Neural-network predictions for known or invented materials (not calculations)

ML-r2SCAN+rVV10 predicts that amorphous C95H5 at 3.156 g/cm³ (remark: a learned potential made the glass) has a Young modulus of 710 GPa. ML-r²SCAN gives amorphous Fe39B48C5Mo8 (remark: a learned potential made the glass; the modulus is about 15% above a fully relaxed glass's) a Young modulus of 238 GPa. ML-r2SCAN+rVV10 gives amorphous Sc58Sr28Al14 oxide (remark: a learned potential made the glass) a Young modulus of 99 GPa. ML-r²SCAN gives amorphous Hf30Cu21Ta31P18 (remark: a learned potential made the glass; the modulus is about 15% above a fully relaxed glass's) a Young modulus of 141 GPa. ML-r2SCAN+rVV10 predicts that amorphous Si78K18Zr4 oxide (remark: a learned potential made the glass) has a Young modulus of 49.9 GPa. ML-r2SCAN+rVV10 predicts that a-N7Te93 (density 2.335 g/cm³) (remark: a learned potential made the glass) has a Young modulus of 26.0 GPa. ML-r²SCAN predicts that amorphous Hf58P42 (remark: a learned potential made the glass; the modulus is about 15% above a fully relaxed glass's) has a Young modulus of 151 GPa. ML-r2SCAN+rVV10 gives a-As24Sb39Se37 (remark: a learned potential made the glass) a Young modulus of 23.3 GPa. ML-r²SCAN predicts that a-Lu58Si42 (remark: a learned potential made the glass; the modulus is about 15% above a fully relaxed glass's) has a Young modulus of 93 GPa. ML-r2SCAN+rVV10 gives a-Si0.82N0.09C0.09 (density 2.224 g/cm³) (remark: a learned potential made the glass) a Young modulus of 117 GPa. ML-r2SCAN+rVV10 predicts that a-Hf0.82Y0.18O1.91 (remark: a learned potential made the glass) has a Young modulus of 144 GPa. ML-r2SCAN+rVV10 gives a-Ag17Ge18S53W12 (remark: a learned potential made the glass) a Young modulus of 39.3 GPa.